Estimates, from a fitted model

For each compound: ML-estimated Debye temperature [K]; ML-estimated bulk modulus [GPa]
CeCr3 intermetallic 314 110
rubidium zinc thulium selenide RbZnTmSe3 191 29.3
KC3ON7Rb4 (No. 4) 224 25.3
SrAl0.93Ga0.07Ge (P-6m2) 257 49.7
Nb7Co3B8 (P6/mmm) 691 274
YCuPd4 304 144
HfTaTiVZr 197 111
Fe0.61Co0.39 intermetallic 476 179